Q: What does ML-r2SCAN with HSE06 band edges give for an interstitial copper atom (Cu_i) in Cs3ZnH5 (I4/mcm) (Δμ at the growth limit of lowest defect ΔH_f) (remark: further charges may be stable)?
A: The formation energy with Fermi level in mid gap is 1.36 eV.

Q: What does ML-r2SCAN with HSE06 band edges give for Al on Si's site in Hf3SiO8 (I-42m) (in the growth that favours it most) (remark: further charges may be stable)?
A: The formation energy with Fermi level in mid gap is -0.70 eV.

Task: estimate the ML model of the study of a defect (r2SCAN, against HSE06's band edges) result for an interstitial sodium atom (Na_i) in ordered Mg0.75Zn0.25O (Pm-3m) (remark: further charges may be stable).
Answer: defect's formation energy in mid-gap, under the growth that favours it 5.55 eV

Q: What does ML-r2SCAN with HSE06 band edges give for a copper atom occupying a zinc lattice site (Cu_Zn) in ZnZrO3 (R3c) (Δμ at the growth limit of lowest defect ΔH_f) (remark: further charges may be stable)?
A: The formation energy with Fermi level in mid gap is 0.37 eV.

Task: estimate the ML-r2SCAN with HSE06 band edges result for an oxygen-site vacancy (V_O) in CaZn(BO3)F (P-6) (Δμ at the growth limit of lowest defect ΔH_f) (remark: further charges may be stable).
Answer: formation energy with Fermi level in mid gap 1.85 eV

Q: What does ML-r2SCAN with HSE06 band edges give for a nitrogen atom occupying a copper lattice site (N_Cu) in CuScS2 (P3m1) (Δμ at the growth limit of lowest defect ΔH_f) (remark: further charges may be stable)?
A: The formation energy with Fermi level in mid gap is 2.82 eV.

Task: estimate the ML-r2SCAN with HSE06 band edges result for O vacancy in Sr2Ho2O5 (C2/m) (in the growth that favours it most) (remark: further charges may be stable).
Answer: formation energy with Fermi level in mid gap -0.84 eV

Q: What does ML-r2SCAN+rVV10 with HSE06 band edges give for an interstitial bromine atom (Br_i) in Rb2NiSe3 (C2/m) (Δμ at the growth limit of lowest defect ΔH_f) (remark: further charges may be stable)?
A: The formation energy with Fermi level in mid gap is 1.17 eV.

Q: What does ML-r2SCAN with HSE06 band edges give for an oxygen atom occupying an antimony lattice site (O_Sb) in CaAgSb (Pnma) (Δμ at the growth limit of lowest defect ΔH_f) (remark: further charges may be stable)?
A: The formation energy with Fermi level in mid gap is 2.62 eV.

Task: estimate the ML model of the study of a defect (r2SCAN+rVV10, against HSE06's band edges) result for interstitial H in MgBeSn2As4 (I-4) (remark: further charges may be stable).
Answer: defect's formation energy in mid-gap, under the growth that favours it 1.65 eV

Q: What does ML-r2SCAN+rVV10 with HSE06 band edges give for a zirconium atom occupying a molybdenum lattice site (Zr_Mo) in MoS2 (R3m) (Δμ at the growth limit of lowest defect ΔH_f) (remark: further charges may be stable)?
A: The formation energy with Fermi level in mid gap is 1.35 eV.

Q: What does ML-r2SCAN+rVV10 with HSE06 band edges give for a magnesium atom occupying a lithium lattice site (Mg_Li) in LiZrPtIn (F-43m) (Δμ at the growth limit of lowest defect ΔH_f) (remark: further charges may be stable)?
A: The formation energy with Fermi level in mid gap is 0.49 eV.